Estimates for ideal, clean interfaces

Compound & Theory & Remark & Result \\
\hline
hexagonal K3Bi(10-10) with a cubic Al(100) overlayer & estimated r2SCAN+rVV10 & this method failed a lab check: work of separation & work of separation per unit area 0.52 J m-2 \\
cubic BaZrO3(100) with a tetragonal ScVO4(101) overlayer & estimated r2SCAN+rVV10 & - & work of separation per unit area 1.32 J m-2 \\
orthorhombic Pd3Te2(010) with an orthorhombic Y3Ge5(011) overlayer & estimated r2SCAN+rVV10 & - & work of separation per unit area 2.01 J m-2 \\
SnSe(111) [Cmcm] with an orthorhombic TiSi(110) overlayer & estimated r2SCAN+rVV10 & this method failed a lab check: work of separation & work of separation per unit area 1.4 J m-2 \\
orthorhombic SrZrO3(010) with an orthorhombic Cr3C2(100) overlayer & estimated r2SCAN+rVV10 & this method failed a lab check: work of separation & work of separation per unit area 2.35 J m-2 \\
cubic RuSe2(100) with a cubic Al(111) overlayer & estimated r2SCAN+rVV10 & this method failed a lab check: work of separation & work of separation per unit area 1.33 J m-2 \\
tetragonal V3B2(100) with a trigonal Ta2N(11-2-1) overlayer & estimated r2SCAN+rVV10 & - & work of separation per unit area 5.43 J m-2 \\
CuPd(110)/B-terminated TiB2(0001) (aluminium diboride structure) & estimated r2SCAN+rVV10 & this method has passed no lab check, and failed one on pairs that react & interface separation energy 4.22 J m-2 \\
tetragonal V3S(101) with a hexagonal ThNi2(10-11) overlayer & estimated r2SCAN+rVV10 & - & work of separation per unit area 3.21 J m-2 \\
tetragonal CuAl2(110) with a cubic CuAu3(100) overlayer & estimated r2SCAN+rVV10 & - & work of separation per unit area 3.05 J m-2 \\
hexagonal TaB2(0001) with a cubic PdSb2(111) overlayer & estimated r2SCAN+rVV10 & - & work of separation per unit area 3.17 J m-2 \\
tetragonal Bi2O2Te(112) with a hexagonal Ti2AlC(0001) overlayer & estimated r2SCAN+rVV10 & this method failed a lab check: work of separation & work of separation per unit area 4.38 J m-2 \\
TiSi2(111) [Fddd] with a cubic ScPd3(100) overlayer & estimated r2SCAN+rVV10 & - & work of separation per unit area 3.49 J m-2 \\
orthorhombic TaB(010) with a cubic V(100) overlayer & estimated r2SCAN+rVV10 & - & work of separation per unit area 5.03 J m-2 \\
P42/mnm CrO2(110) on P42/mnm RuO2(100) & estimated r2SCAN+rVV10 & - & work of separation per unit area 1.11 J m-2 \\
orthorhombic BiTi8O7(010) with a hexagonal Ti2InN(0001) overlayer & estimated r2SCAN+rVV10 & - & work of separation per unit area 3.38 J m-2 \\
Hf(0001) on TiSi-ended Ti5Si3(0001) (Mn5Si3 structure) & estimated r2SCAN+rVV10 & this method has passed no lab check, and failed one on pairs that react & interface separation energy 3.69 J m-2 \\
cubic Na3OCl(100) with a cubic TaRuSb(100) overlayer & estimated r2SCAN+rVV10 & - & work of separation per unit area 1.72 J m-2 \\
tetragonal Ir3Si(001) with a rhombohedral LaCuO3(11-20) overlayer & estimated r2SCAN+rVV10 & - & work of separation per unit area 3.29 J m-2 \\
tetragonal NbP(001) with a hexagonal WN(0001) overlayer & estimated r2SCAN+rVV10 & - & work of separation per unit area 5.68 J m-2 \\
cubic CeO2(110) with an orthorhombic ZrSi2(021) overlayer & estimated r2SCAN+rVV10 & this method failed a lab check: work of separation & work of separation per unit area 1.35 J m-2 \\
Fm-3m CoSi2(110) on Cmcm AgCuS(010) & estimated r2SCAN+rVV10 & this method failed a lab check: work of separation & work of separation per unit area 1.95 J m-2 \\
tetragonal PdHg(111) with a cubic Ba3SnO(100) overlayer & estimated r2SCAN+rVV10 & - & work of separation per unit area 2.12 J m-2 \\
P63/mmc Tc(0001) on R-3m BaGeF6(01-12) & estimated r2SCAN+rVV10 & this method failed a lab check: work of separation & work of separation per unit area 0.73 J m-2 \\